Estimated by a model fitted to DFT

## SiC [P63mc], Cr migration by the vacancy mechanism, 4H, on C's site, paired with a vacancy of C, charge 0
ML-estimated r2SCAN results
migration barrier: 5.46 eV

## AlN [P63mc], Be in interstitial configuration [0], wurtzite
surrogate r2SCAN results
migration barrier: 1.35 eV

## GaN, Cl_N + V_N complex with charge +3, wurtzite
ML-predicted r2SCAN results
migration barrier: 3.86 eV